| crystal | symmetry | case | theory | remark | (1+/0) level relative to the valence band maximum [eV] |
|---|---|---|---|---|---|
| Cs4Na2Ge3Se9 | R-3 | Se vacancy | ML-r2SCAN+rVV10 with HSE06 band edges | further charges may be stable | 0.67 |
| MgCdO$_2$ | Cm, no. 8 | lithium incorporated on the magnesium sublattice | ML-DD-RSH-CAM | further charges may be stable | 1.38 |
| NdHo$_3$S$_6$ | P2$_1$/m, no. 11 | holmium vacancy | ML-HSE06 hybrid DFT | further charges may be stable; 4f levels left out | 0.53 |
| ZrTiO4 | P2/c | Nb on Zr's site | ML-DD-RSH-CAM | further charges may be stable | 3.77 |
| Cu$_2$HfTe$_3$ | C2/m, no. 12 | fluorine incorporated on the tellurium sublattice | ML-HSE06 hybrid DFT | further charges may be stable | 0.51 |
| Ba$_3$Si$_2$Se$_2$ | P2$_1$/m, no. 11 | antimony incorporated on the silicon sublattice | ML-r2SCAN with HSE06 band edges | further charges may be stable | 1.00 |
| aluminum fluoride (AlF$_3$) | R-3c, no. 167 | selenium incorporated on the fluorine sublattice | ML-r2SCAN with HSE06 band edges | further charges may be stable | 3.95 |
| K2GeF6 | P-3m1 | Al on Ge's site | ML-r2SCAN with HSE06 band edges | further charges may be stable | 1.74 |
| potassium tetrafluoroborate (KBF$_4$) | Pnma, no. 62 | silicon incorporated on the boron sublattice | ML-HSE06 hybrid DFT | further charges may be stable | 7.20 |
| magnesium carbonate (MgCO$_3$) | R-3c, no. 167 | oxygen self-interstitial | ML-DD-RSH-CAM | further charges may be stable | 2.47 |
| trilithium heptaphosphide (Li$_3$P$_7$) | P2$_1$2$_1$2$_1$, no. 19 | selenium incorporated on the phosphorus sublattice | ML-r2SCAN with HSE06 band edges | further charges may be stable | 1.43 |
| InGaN$_2$ | Pmc2$_1$, no. 26 | silicon incorporated on the gallium sublattice | ML-r2SCAN with HSE06 band edges | further charges may be stable | 1.55 |
| ZnIn2O4 | Fd-3m | interstitial H | ML-DD-RSH-CAM | further charges may be stable | 4.16 |
| lanthanum magnesium titanate (La$_2$MgTiO$_6$) | P2$_1$/c, no. 14 | manganese incorporated on the magnesium sublattice | ML-r2SCAN with HSE06 band edges | further charges may be stable | 3.06 |
| Bi$_4$Ta$_2$O$_{11}$ | P-1, no. 2 | tantalum vacancy | ML-r2SCAN with HSE06 band edges | further charges may be stable | 0.46 |
| Be2SiS4 | Pmn21 | Cu on Si's site | ML-r2SCAN with HSE06 band edges | further charges may be stable | 0.66 |
| CdZn$_7$S$_8$ | F-43m, no. 216 | zinc self-interstitial | ML-HSE06 hybrid DFT | further charges may be stable | 2.54 |
| niobium dioxide (NbO$_2$) | I4$_1$/a, no. 88 | chlorine incorporated on the oxygen sublattice | ML-HSE06 hybrid DFT | further charges may be stable | 1.15 |
| MgZnSe$_2$ | P3m1, no. 156 | neodymium incorporated on the zinc sublattice | ML-r2SCAN+rVV10 with HSE06 band edges | further charges may be stable; 4f levels left out | 2.73 |
| TlAgTe | Pnma | Sr on Ag's site | ML-HSE06 hybrid DFT | further charges may be stable | 1.09 |
| α-calcium fluoride | - | lanthanum incorporated on the calcium sublattice | ML-r2SCAN meta-GGA | further charges may be stable | 8.23 |
| Ge$_3$Si$_{13}$ | P1, no. 1 | arsenic incorporated on the germanium sublattice | ML-HSE06 hybrid DFT | further charges may be stable | 1.07 |
| Cs$_4$Ag$_2$Te$_3$ | Pm, no. 6 | nitrogen incorporated on the tellurium sublattice | ML-HSE06 hybrid DFT | further charges may be stable | 0.44 |
| CuGa2AsS2 | I-4m2 | Co on Cu's site | ML-HSE06 hybrid DFT | further charges may be stable | 0.95 |